Estimates, from a fitted model

Each compound, then its ML-estimated refractive index
GdP2Se8Y | 2.74
TaGdSr2Se6 | 3.07
RbGdF4 | 1.44
MnCuCs3S6 | 2.14
Pt4Mg3SeS6 | 3.05
C0.8Ge0.2 | 2.60
Al0.2Ga0.8Sb | 3.82
HgAg3Cr6La3O25 | 2.22
Ca0.8Cd0.2F2 | 1.45
RbBTi2O6 | 2.09
Fe6TeSe6O29 | 1.95
BiRbSBr2O4 | 1.86
Pr0.8Ca0.2MnO3 (Pnma) | 2.43
EuPdHSe4 | 2.91
MoK2O6H4 | 1.59
InNdSrO4 (P212121) | 2.03